Machine-learning estimates for materials that may not exist (not simulated directly)

Crystal	Space group	Theory	Remark	Result
Sr2BeAs2	Cmc21	ML-r2SCAN+rVV10	-	F_vib(50 K) 33.4 meV per atom
Y2NiMn6	Cmmm	ML-DFT (r2SCAN)	-	perceptual lightness L* 77.1
Y2MgPt3Ge4	P-4m2	ML-DFT (r2SCAN)	-	ρ 9.6 g/cm³
BaAl2Ge	Pmmn	ML-DFT (r2SCAN)	-	zero-point energy (ZPE) 31.7 meV per atom
Sc4Pd2ZnFe	R-3m	ML-DFT (r2SCAN)	-	solar-weighted absorptance of an optically thick sample 42.4 %
CeIrGe3	I4mm	ML-DFT (r2SCAN)	-	formation energy with SOC -0.73 eV/atom
Sc2Pd9Pt	P4/mmm	ML-DFT (r2SCAN)	-	perceptual lightness L* 79.1
EuTiFe4	F-43m	ML-DFT (r2SCAN)	-	solar-weighted absorptance of an optically thick sample 39.8 %
LaScB4	P6/mmm	ML-DFT (r2SCAN)	-	vl 8.35 km s⁻¹
Tm4CaTe2Se	P2/m	ML-r2SCAN+rVV10	-	bandwidth of hyperbolic dispersion 0.000 eV
ordered Ta7.5Nb4.5Al5V3	P-1	ML-DFT (r2SCAN)	-	ρ·λ 25.0 ×10⁻¹⁶ Ω m²
amorphous Si72Mg19B9 oxide	-	ML-r2SCAN with HSE06's shift	a learned potential made the glass; this method failed a lab check	n (λ = 633 nm) 1.502